# Learned estimates of DFT results for known or invented materials

Formula	Method	Remark	Result
amorphous silicon bismuth boron titanium oxide (Si0.72Bi0.15B0.09Ti0.04O1.88)	ML-r²SCAN with HSE06's shift	a learned potential made the glass; this method failed a lab check	predicted Tauc optical gap 4.86 eV
GaSb/In0.5Al0.5As interface, strained to GaAs0.3125P0.6875 (001)	ML-HSE06 + SOC	this method failed a lab check	valence band step from In0.5Al0.5As to GaSb 1.32 eV